Surrogate-model predictions

- cubic Co2MnSi (110)/orthorhombic K2SO4 (100) interface: surrogate r²SCAN+rVV10 (remark: this method failed a lab check: work of separation) work of separation 0.32 J/m²
- tetragonal CoPt (001)/body-centered cubic Nb (100) interface: surrogate r²SCAN+rVV10 work of separation 4.64 J/m²
- ZrSi (210) (FeB structure)/Hf (0001) interface: surrogate r²SCAN+rVV10 (remark: this method has passed no lab check, and failed one on pairs that react) work of separation 3.7 J/m²
- MAX-phase V2GaC (0001)/cubic Ca3SnO (110) interface: surrogate r²SCAN+rVV10 (remark: this method failed a lab check: work of separation) work of separation 1.58 J/m²
- hexagonal Ti (10-10)/cubic HoTe (100) interface: surrogate r²SCAN+rVV10 work of separation 2.19 J/m²
- orthorhombic AuSn4 (010)/hexagonal PtSn (10-11) interface: surrogate r²SCAN+rVV10 work of separation 2.05 J/m²
- B1 LaBi (100)/cubic Ca (111) interface: surrogate r²SCAN+rVV10 work of separation 1.18 J/m²
- La2SiO5 (−101) (X1 oxyorthosilicate structure)/Ta (110) interface: surrogate r²SCAN+rVV10 (remark: this method failed a lab check: a work of adhesion's change between two substrates) work of separation 1.58 J/m²
- cubic SrHg (100)/hexagonal Zr (0001) interface: surrogate r²SCAN+rVV10 work of separation 2.4 J/m²
- hexagonal Ti (10-11)/D03 LaMg3 (110) interface: surrogate r²SCAN+rVV10 work of separation 2.65 J/m²
- P63/mmc Pm(0001) on I4/mcm Ni2B(110): surrogate r²SCAN+rVV10 work of separation 3.87 J/m²
- W5Si3-type V5Si3 (101)/rhombohedral Al2O3 (01-12) interface: surrogate r²SCAN+rVV10 (remark: this method failed a lab check: work of separation) work of separation 2.13 J/m²
- hexagonal WC (10-10)/tetragonal Sr2Nb5O9 (001) interface: surrogate r²SCAN+rVV10 work of separation 2.84 J/m²
- Ta2O5 (111) (B-type pentoxide structure)/Tl (0001) interface: surrogate r²SCAN+rVV10 (remark: this method failed a lab check: a work of adhesion's change between two substrates) work of separation 0.48 J/m²
- body-centered cubic Li (100)/trigonal Sc2C (10-10) interface: surrogate r²SCAN+rVV10 work of separation 1.53 J/m²
- tetragonal TiGa3 (112)/D03 LaMg3 (110) interface: surrogate r²SCAN+rVV10 work of separation 2.09 J/m²
- R-3m MgCN2(01-12) on Cmc21 Rb2Se3(110): surrogate r²SCAN+rVV10 work of separation 0.3 J/m²
- Fm-3m Cu(100) on Pnma TiSi(210): surrogate r²SCAN+rVV10 work of separation 3.15 J/m²
- tetragonal CrO2 (110)/tetragonal CuAlSe2 (101) interface: surrogate r²SCAN+rVV10 (remark: this method failed a lab check: work of separation) work of separation 1.52 J/m²
- Fd-3m SrPd2(110) on Pm-3m TbZn(110): surrogate r²SCAN+rVV10 work of separation 2.65 J/m²
- Cmcm ZrSi(010) on Pm-3n Nb3Au(100): surrogate r²SCAN+rVV10 work of separation 4.06 J/m²
- cubic NaCl (110)/cubic ScPdSb (110) interface: surrogate r²SCAN+rVV10 work of separation 0.52 J/m²
- hexagonal Pt2Si3 (10-10)/body-centered cubic W (100) interface: surrogate r²SCAN+rVV10 work of separation 4.67 J/m²
- Pm-3m ErMg(111) on I4/mmm Y2BiO2(001): surrogate r²SCAN+rVV10 work of separation 2.53 J/m²